## Co9Sc2V3Zr16 (Pm-3, no. 200)
ML-r2SCAN meta-GGA results
plasma frequency: 1.71 eV

## V5Mo4Rh (P4/mmm)
ML-r2SCAN meta-GGA results
shear modulus: 75 GPa

## Fe(100)/rhombohedral InSe(0001)
ML-r2SCAN+rVV10 results
remark: this method failed a lab check
work of separation: 1.27 J/m²

## amorphous Ge63Sr19Y18 oxide
ML-r2SCAN meta-GGA results
remark: a learned potential made the glass
static dielectric constant: 10.6

## melt-quenched amorphous Ba31.3W9.3O59.3
ML-r2SCAN with HSE06's shift results
remark: a learned potential made the glass; this method failed a lab check
predicted Tauc gap: 4.26 eV

## CaMg2Cr6O12 (P3)
ML-r2SCAN+U results
mean electron effective mass: 7.8 m_e

## InxAl1−xAs (x = 0.6875)–In0.25Al0.625Ga0.125As0.3125Sb0.6875 heterointerface, coherently strained to (001)-oriented In0.375Al0.625As
ML-HSE06 + spin-orbit coupling results
remark: this method failed a lab check
hole barrier from the first layer into the second: -0.59 eV

## Be8Ni12PSi7 (I4/mcm, no. 140)
ML-r2SCAN meta-GGA results
formation energy: -0.44 eV/atom

## BaSrGa4Si4 (I4mm)
ML-r2SCAN meta-GGA results
bulk modulus: 61 GPa

## As2CuRb5 (P6_3/mmc, no. 194)
ML-r2SCAN+rVV10 results
predicted band gap: 0.39 eV

## H8N2O5S2 (Pnma, no. 62)
ML-HSE06 hybrid DFT results
predicted band gap: 7.33 eV

## CuMgMn3SbSe8 (Amm2, no. 38)
ML-r2SCAN meta-GGA results
bulk modulus: 56 GPa